Estimates, from a fitted model

# ML-estimated total thermal conductivity [W/mK]; ML-estimated modulus of elasticity [GPa]
Ge0.67SeSn0.33 is 0.9 41.2
BiRhHf is 5.4 147
BiTl3Se3 is 0.31 21.0
NaInS0.28Se1.72 (R-3m) is 1.1 58
Sc3Se2 is 5.2 109
CuScSeO (P4/nmm, #129) is 2.3 95
Ag5Ta2RbS8 is 0.53 23.7
Mg0.28Cd0.72O is 5.8 153
ZrLi2TeS6 is 1.5 53
Tl3SbSe3 is 0.32 17.3
NiV3Se6 is 2.2 88
cubic potassium calcium fluoride is 4.4 70
V2Pb8O13 is 1.1 44.2
CdBr is 1.1 23.7
ZrTe13 is 1.2 38.6
In2Na2Ba2PO4F9 is 1.1 63
Cd0.81Co0.19Te is 1.4 40.1
Cs2Ba3P4S14 is 0.8 27.6
Al0.59Ga1.41O3 is 10 257
Sc0.51Yb1.49Si2O7 is 3.9 195
Ta2Lu4Te2O13 is 1.7 147
Nd2Ag2SnH6O9 is 1.0 71
TlSmTe2 is 0.9 47.4
Ba3Si6N10 is 7.9 234